Eu on top of In2AsP(001); ML-DFT (r2SCAN); specific interface energy γi: -3.51 J m-2
YNi3 on top of InAlP2(110); ML-DFT (r2SCAN); specific interface energy γi: -0.48 J m-2
ErAs on top of Si(111); ML-DFT (r2SCAN); specific interface energy γi: 0.85 J m-2
Pt3In on top of InAlP2(001); ML-DFT (r2SCAN); specific interface energy γi: 0.09 J m-2
ScAl3 on top of InGaAs2(110); ML-DFT (r2SCAN); specific interface energy γi: 0.50 J m-2
NbRh3 on top of InAs(100); ML-DFT (r2SCAN); specific interface energy γi: 0.80 J m-2
TiNi3 on top of AlGaN2(10-10); ML-DFT (r2SCAN); specific interface energy γi: 1.54 J m-2
YZn12 on top of InGaAs2(001); ML-DFT (r2SCAN); specific interface energy γi: 0.52 J m-2
CrB on top of N-terminated diamond(110); ML-DFT (r2SCAN); specific interface energy γi: 5.07 J m-2
Nb6C5 on CdTe(110); ML-DFT (r2SCAN); specific interface energy γi: 1.36 J m-2
MgLa on O-terminated diamond(001); ML-DFT (r2SCAN); specific interface energy γi: -6.30 J m-2
HfOs on β-Ga2O3(100); ML-DFT (r2SCAN); specific interface energy γi: -1.78 J m-2
NiSi2 on top of InGaP2(001); ML-DFT (r2SCAN); specific interface energy γi: 0.66 J m-2
ScCu on top of AlN(0001); ML-DFT (r2SCAN); specific interface energy γi: 1.18 J m-2
IrGe on AlGaSb2(001); ML-DFT (r2SCAN); specific interface energy γi: 0.46 J m-2
YB2 on top of CdSe(000-1); ML-DFT (r2SCAN); specific interface energy γi: -0.56 J m-2
Nb5Te4 on top of InAs(110); ML-DFT (r2SCAN); specific interface energy γi: 0.48 J m-2
Pd2B on top of CdS(000-1); ML-DFT (r2SCAN); specific interface energy γi: 0.77 J m-2
MoN on top of Cd2SeTe(110); ML-DFT (r2SCAN); specific interface energy γi: -2.10 J m-2
TiPt8 on top of ZnTe(001); ML-DFT (r2SCAN); specific interface energy γi: 0.71 J m-2
Ca2N on top of AlGaN2(0001); ML-DFT (r2SCAN); specific interface energy γi: 0.86 J m-2
PtSb on top of O-terminated diamond(111); ML-DFT (r2SCAN); specific interface energy γi: -1.50 J m-2
NbC on top of ZnTe(001); ML-DFT (r2SCAN); specific interface energy γi: 0.99 J m-2
VPt on top of SiGe(100); ML-DFT (r2SCAN); specific interface energy γi: 0.37 J m-2